Surrogate-model predictions for materials that may not exist (not calculations).

Task: estimate the ML-DFT-r2SCAN result for GaLu6S4Cl13 in Cmc2_1.
Answer: bulk modulus B0 17.8 GPa

Q: What does ML-r²SCAN+rVV10 give for SnTiMg2P2N2(111) surface in I-4m2?
A: The surface energy is 1.24 J/m².

Q: What does an ML model of a dielectric-dependent hybrid with spin–orbit coupling give for β-Al0.75Ga1.25O3/β-Al0.5In0.25Ga1.25O3, pseudomorphic on β-Al1.25Ga0.75O3(−201) (remark: this method failed a lab check)?
A: The electron barrier from β-Al0.75Ga1.25O3 into β-Al0.5In0.25Ga1.25O3 is -0.41 eV.

Q: What does ML-DFT-HSE06 give for PaRb2I5Cl in I4mm?
A: The predicted E_gap is 3.18 eV.

Task: estimate the ML-r²SCAN+rVV10 result for glassy B75H25 (at.%, density 2.062 g/cm³) (remark: a learned potential made the glass).
Answer: ΔEf 0.13 eV atom⁻¹

Q: What does ML-DFT-r2SCAN give for Sr2Ca2SnAsPt12 in C2/m?
A: The heat of formation is -0.77 eV atom⁻¹.

Task: estimate the ML-DFT-r2SCAN result for AuCuY2 in Amm2.
Answer: G 21.7 GPa

Q: What does ML-r²SCAN+rVV10 give for the HfGeTe4 bilayer (remark: this method failed a lab check)?
A: The work of separation is 0.345 J/m².